Machine-learning estimates, not calculations

crystal & functional & remark & result \\
\hline
HfSi$_2$(111) with a Ti(0001) overlayer & surrogate r²SCAN+rVV10 & this method has passed no lab check, and failed one on pairs that react & reversible work per unit area to separate the interface into two free surfaces 4.35 J/m^2 \\
Fm-3m Pb(110) on Pbcm CaNb2O4(010) & surrogate r²SCAN+rVV10 & this method failed a lab check: work of separation & work per unit area to separate the interface into two free surfaces 1.01 J/m^2 \\